{"compound": "NiZn₂Al intermetallic", "space_group": "P6₃/mmc, no. 194", "system": "neutral Ni vacancy (VNi), nickel-rich environment", "method": "ML-r²SCAN", "formation energy [eV]": 1.59}
{"compound": "calcium pyroborate (Ca₂B₂O₅)", "space_group": "F4̄3m, no. 216", "method": "ML-r²SCAN", "mean lattice thermal conductivity with one isotope of each element at 300 K by the Boltzmann equation in r2SCAN [W/(m K)]": 3.7}
{"compound": "La₀.₅Bi₀.₅Al₀.₂₅Sc₀.₇₅O₃–SrSnₓGe₁₋ₓO₃ (x = 0.5) heterointerface on a (001) NaTaO₃ substrate", "method": "an ML model of a dielectric-dependent hybrid + spin-orbit coupling", "remark": "this method failed a lab check", "electron barrier from the first layer into the second [eV]": -1.23}
{"compound": "MnCo₆Al₃ intermetallic", "space_group": "P2₁/m, no. 11", "system": "(102) slab", "method": "ML-r²SCAN", "work function [eV]": 4.52}
{"compound": "HgMn₂GeAs₄", "space_group": "I4̄2m, no. 121", "method": "ML-r²SCAN", "bulk modulus [GPa]": 59}
{"compound": "Nd4ZrO7", "space_group": "P-1", "system": "(114) surface, from the bulk band edges", "method": "ML-r²SCAN", "remark": "4f levels left out", "ionization energy [eV]": 2.73}
{"compound": "ZnPdScF₇ (zinc palladium scandium fluoride)", "space_group": "P1, no. 1", "method": "ML-r²SCAN", "static dielectric constant": 7.3}
{"compound": "monolayer WS2 on CoSi2(110)", "method": "ML-r2SCAN+rVV10", "unrelaxed work of separation [J/m²]": 0.45}
{"compound": "V₂ICl₅", "space_group": "P4/mmm, no. 123", "method": "ML-r2SCAN+U+rVV10", "hole mass [m_e]": 3.09}
{"compound": "Ag₂Zn₂ThSiO₄(AsO₄)₂", "space_group": "C2/c, no. 15", "system": "(111̄) slab", "method": "ML-r²SCAN", "surface energy [J/m2]": 0.71}
{"compound": "Tl₂ZnO₄ (thallium zinc oxide)", "space_group": "Fd3̄m, no. 227", "method": "ML-HSE06", "formation energy [eV/atom]": -0.81}
{"compound": "Ba2AgMoO6", "space_group": "C2/m", "method": "ML-r²SCAN", "mean lattice thermal conductivity with one isotope of each element at 300 K by the Boltzmann equation in r2SCAN [W/(m K)]": 1.60}
{"compound": "TiNbBa₄ intermetallic", "space_group": "C2/m, no. 12", "method": "ML-r2SCAN+D4", "bulk modulus [GPa]": 12.5}
{"compound": "LaV₃O₉ (lanthanum vanadium oxide)", "space_group": "P2₁/m, no. 11", "system": "neutral O vacancy (Vac_O), oxygen-rich environment", "method": "ML-r²SCAN", "formation energy [eV]": 3.07}
{"compound": "Nb(100)/single-layer α-In₂Se₃ (octahedral In down)", "method": "ML-r2SCAN+rVV10", "unrelaxed work of separation [J/m²]": 6.03}
{"compound": "Al₃Ti/a-HfSiO₄ interface", "method": "ML-r²SCAN", "remark": "a learned potential made the glass", "unrelaxed work of separation [J/m²]": 1.17}